Approximate values: calculated results with some random noise added.

With approximate DFT-r2SCAN, the 3D migration energy barrier Em for Ga migration by the interstitial mechanism in TiO2 (I41/amd, anatase, charge +3) is about 1.1 eV.
Applied to Mg in place of Al or Ga at the interface of Al0.25Ga0.75As on GaAs(001) (1.56×10¹⁴ per cm²), approximate DFT-r2SCAN gives the energy change on moving the impurity from the interior of GaAs to the interior of Al0.25Ga0.75As as about -0.08 eV.
Density functional theory with approximate r²SCAN (VASP, unrelaxed) puts the ΦBn shift for the Se-doped a-Ti0.50(Si,Ge)0.50/Si0.5Ge0.5 contact (wide-cell sample 3, dopant on Ge site 8 in plane 5, with 1 Ge and 3 Si neighbors) at about -0.61 eV.
For the W Σ9(114) grain boundary (structure 2) with substitutional Cl at the loose site, the approximate r²SCAN (Ansatz, on a learned potential's structure, coarse mesh) segregation energy normalized by the number of defects is -2.25 eV.
Note on interstitial Sn (Sn_{i}) diffusion in rutile germanium oxide (q=+4): E_mig along [0 1 0] with approximate DFT-r2SCAN is 2.58 eV.
Note that the approximate r²SCAN (Ansatz, on a learned potential's structure, coarse mesh) segregation energy normalized by the number of defects for a Σ = 5 (310) boundary in tungsten containing boron in interstitial void 1 is about -4.63 eV.
[approximate DFT-r2SCAN] The upper limit of the migration energy for three-dimensional diffusion for interstitial S (S_{i}) diffusion in bulk 2H-tungsten(IV) selenide (q=0) is 3.39 eV.
Method: approximate r²SCAN+rVV10 with HSE06 band edges; property: hole barrier from Ba3MgNb2O9 into GeO2; structure: the Ba3MgNb2O9(01-11) (P-3m1)/GeO2(100) (P42/mnm) interface; value: -0.42 eV.
Estimated substitutional impurity energy on the gallium site in the bulk region of GaN, referenced to the principal interface site for Sn in place of Al or Ga at the interface of AlN on GaN(0001) (2.85×10¹⁴ per cm²) (approximate DFT-HSE06): -0.12 eV.
